Estimated by a model fitted to DFT

surrogate r²SCAN+rVV10 predicts that a Hf₃Al₃C₅ (0001)/PbI₂ (0001) stack (remark: this method failed a lab check: work of separation) has a work of separation of 0.61 J m-2.

surrogate r²SCAN+rVV10 predicts that a ZnSe (110)/BeS (110) stack has a work of separation of 0.18 J m-2.

surrogate r²SCAN+rVV10 gives a SrN₂O₆ (100)/Ca₃Ti₂O₇ (100) stack a work of separation of 0.52 J m-2.

surrogate r²SCAN+rVV10 predicts that a LaH₂ (111)/Zr₅Si₃ (0001) stack has a work of separation of 1.94 J m-2.

surrogate r²SCAN+rVV10 gives a W₅Si₃ (110)/YGe (111) stack a work of separation of 2.79 J m-2.

surrogate r²SCAN+rVV10 gives a HfC (100)/HgIn (011̄2) stack a work of separation of 1.3 J m-2.

surrogate r²SCAN+rVV10 predicts that Pm-3m YPd3(110) on P4/mmm TiAl(110) has a work of separation of 3.75 J m-2.

surrogate r²SCAN+rVV10 gives P63/mmc La(0001) on Pm-3m TbZn(111) a work of separation of 2.13 J m-2.

surrogate r²SCAN+rVV10 gives a Ni₃S₂ (101̄1)/WB (001) stack a work of separation of 2 J m-2.

surrogate r²SCAN+rVV10 gives FeSi-structured RhSi (110) with an Al (111) overlayer (remark: this method has passed no lab check, and failed one on pairs that react) a work of separation of 2.26 J m-2.

surrogate r²SCAN+rVV10 predicts that a W₂B (101)/TaSb₂ (001) stack has a work of separation of 4.11 J m-2.

surrogate r²SCAN+rVV10 gives a TaSb₂ (201̄)/Nd₂O₃ (011̄1) stack (remark: this method failed a lab check: work of separation) a work of separation of 1.05 J m-2.

surrogate r²SCAN+rVV10 predicts that an YPt₃ (111)/LaCd (111) stack has a work of separation of 3.5 J m-2.

surrogate r²SCAN+rVV10 gives a Lu (0001)/YbHg (111) stack a work of separation of 2.23 J m-2.

surrogate r²SCAN+rVV10 predicts that a MnPd (001)/ScRh₃ (100) stack has a work of separation of 5.35 J m-2.

surrogate r²SCAN+rVV10 gives Fm-3m Rh(100) on P63/mmc Mo2GaC(10-10) a work of separation of 3.4 J m-2.

surrogate r²SCAN+rVV10 predicts that a SrHg (100)/ZnSnAs₂ (110) stack (remark: this method failed a lab check: work of separation) has a work of separation of 1.62 J m-2.

surrogate r²SCAN+rVV10 predicts that a RbDyO₂ (101̄4)/Ba₂ZnSb₂ (011) stack has a work of separation of 0.71 J m-2.

surrogate r²SCAN+rVV10 gives P4/mbm Hf3Si2(110) on Fm-3m Rh(100) a work of separation of 6.04 J m-2.

surrogate r²SCAN+rVV10 gives a CoAl (110)/PbClF (001) stack (remark: this method failed a lab check: work of separation) a work of separation of 0.52 J m-2.

surrogate r²SCAN+rVV10 predicts that a PtGe₂ (010)/InGaAs₂ (001) [zincblende (100)] stack (remark: this method failed a lab check: work of separation) has a work of separation of 1.4 J m-2.

surrogate r²SCAN+rVV10 gives a SrTiO₃ (110)/Li₃Sb (110) stack a work of separation of 1.26 J m-2.

surrogate r²SCAN+rVV10 gives C40-structured TaSi₂ (0001) with a Tl (0001) overlayer (remark: this method has passed no lab check, and failed one on pairs that react) a work of separation of 1.53 J m-2.

surrogate r²SCAN+rVV10 predicts that a PdTe (101̄0)/Mg₂Sn (111) stack (remark: this method failed a lab check: work of separation) has a work of separation of 0.83 J m-2.

surrogate r²SCAN+rVV10 predicts that a Be (101̄1)/PtSb (101̄1) stack has a work of separation of 3.06 J m-2.

surrogate r²SCAN+rVV10 predicts that P4/mmm MnAl(001) on P4/nmm SrTiN2(001) (remark: this method failed a lab check: work of separation) has a work of separation of 1.67 J m-2.

surrogate r²SCAN+rVV10 predicts that a SrO (100)/K₂SnCl₆ (100) stack has a work of separation of 0.29 J m-2.

surrogate r²SCAN+rVV10 predicts that a Ta (100)/Cu (111) stack has a work of separation of 3.62 J m-2.

surrogate r²SCAN+rVV10 gives Immm Nb3B4(101) on R-3m HgIn(01-12) a work of separation of 2.38 J m-2.

surrogate r²SCAN+rVV10 predicts that P4/mmm SrNb4O6(001) on Fm-3m SrO(100) (remark: this method failed a lab check: work of separation) has a work of separation of 0.95 J m-2.

surrogate r²SCAN+rVV10 predicts that a cubic GaN (110)/MgCl₂ (0001) stack has a work of separation of 0.27 J m-2.

surrogate r²SCAN+rVV10 gives a Sr₂Si (001)/La₂O₂Se (011̄1) stack a work of separation of 0.69 J m-2.